# Output of a DFT surrogate for possibly hypothetical materials

ML-r²SCAN+rVV10 run on Ag4Se (silver selenide) (Pmn2_1, No. 31) finished: shear modulus = 19.2 GPa
ML-r²SCAN run on Nb7Ni6 (R-3m) finished: bulk modulus B0 = 209 GPa
ML-r²SCAN+rVV10 run on Mg3Si4O10(O2) (P-1) finished: conduction-band effective mass = 7.2 m0
ML-r²SCAN+rVV10 run on NaVO2(OH)2 (C2/c, No. 15) finished: bulk modulus B0 = 42.9 GPa
ML-r²SCAN+rVV10 run on (001) Al2AsSe4 surface (C2/c, No. 15) finished: valence band maximum below the vacuum level = 5.48 eV
ML-r²SCAN+rVV10 run on amorphous HfAlZrLaON (16.3 at.% Hf, 11.5 at.% Al, 8.3 at.% Zr, 3.6 at.% La, 37.4 at.% O and 22.9 at.% N) (remark: a learned potential made the glass) finished: ρ = 6.97 g/cm³
ML-r²SCAN+rVV10 with HSE06 band edges run on Ba2ZrO4(001)/In2S3(001) heterointerface finished: band offset VBM(Ba2ZrO4) − VBM(In2S3) = -0.86 eV
ML-r²SCAN run on Mg8AlSi4 (Pm-3m) finished: Drude plasma energy ħΩ_p = 3.63 eV
ML-r²SCAN with HSE06 band edges run on CaV2O6 (calcium vanadium oxide) (C2/m, No. 12), F(O) center (remark: further charges may be stable) finished: trap level Et − Ev (+/0) = 2.58 eV
ML-r²SCAN run on Mn3GaN (Pm-3m), neutral N vacancy, N-rich finished: energy of formation = 1.53 eV
ML-r²SCAN run on CeRu4Si4 (cerium ruthenium silicide) (I4_1/acd, No. 142) finished: shear modulus = 97 GPa
ML-r²SCAN on a learned potential's paths run on Sc2Ge2O7 (P4_12_12, No. 92), Sc diffusion via vacancies, ion charge: 3, path: the easiest finished: migration barrier = 2.13 eV
ML-r²SCAN run on Fe64CoSi63 (iron cobalt silicide) (Pm-3m, No. 221) finished: E_f = -0.27 eV/atom
ML-r²SCAN run on (011) CaScAlSiO6 surface (P2_1/c, No. 14) finished: surface energy = 1.32 J/m^2
ML-HSE06 run on La3Al5O12 garnet finished: estimated electronic band gap = 5.39 eV
ML-r²SCAN run on Mn5SnBi2 intermetallic (I4/mcm, No. 140) finished: αV/3 at room temperature = 21.2 ppm/°C